BaSnGa₄O₈ (space group #44) by ML-r2SCAN with spin–orbit coupling -> E_g (r2SCAN+SOC) 3.42 eV
Fr₂NaAlF₆ (space group #166) by ML-r2SCAN with spin–orbit coupling -> E_g (r2SCAN+SOC) 7.45 eV
C₁₈H₂₀N₂SnO₄ (space group #2) by ML-r2SCAN with spin–orbit coupling -> E_g (r2SCAN+SOC) 2.55 eV
Cs2LiAlSb2 (space group Ibam) by ML-r2SCAN with spin–orbit coupling -> E_g (r2SCAN+SOC) 1.19 eV
CsHfSe₂F (space group #11) by ML-r2SCAN with spin–orbit coupling -> E_g (r2SCAN+SOC) 1.76 eV
NaAlOS (space group #26) by ML-r2SCAN with spin–orbit coupling -> E_g (r2SCAN+SOC) 4.13 eV
Hg₄PbCl₁₀ (space group #87) by ML-r2SCAN with spin–orbit coupling -> E_g (r2SCAN+SOC) 2.84 eV
Ra₂O(OH)₂ (space group #164) by ML-r2SCAN with spin–orbit coupling -> E_g (r2SCAN+SOC) 3.04 eV
Li₃LuCl₆ (space group #5) by ML-r2SCAN with spin–orbit coupling -> E_g (r2SCAN+SOC) 5.83 eV
Ge3As2Te6 (space group P21) by ML-r2SCAN with spin–orbit coupling -> E_g (r2SCAN+SOC) 0.37 eV
BaYAgSeTe₂ (space group #119) by ML-r2SCAN with spin–orbit coupling -> E_g (r2SCAN+SOC) 1.02 eV
Ba₆La₂Al₄O₁₅ (space group #36) by ML-r2SCAN with spin–orbit coupling -> E_g (r2SCAN+SOC) 4.41 eV
Na2InGaTe4 (space group I-42m) by ML-r2SCAN with spin–orbit coupling -> E_g (r2SCAN+SOC) 0.76 eV
KCrO₃F (space group #14) by ML-r2SCAN with spin–orbit coupling -> E_g (r2SCAN+SOC) 3.21 eV
Cs₄Rb₂Ni₃Te₄Se₂ (space group #4) by ML-r2SCAN with spin–orbit coupling -> E_g (r2SCAN+SOC) 0.72 eV
Rb₂ZrSeS₂ (space group #63) by ML-r2SCAN with spin–orbit coupling -> E_g (r2SCAN+SOC) 1.81 eV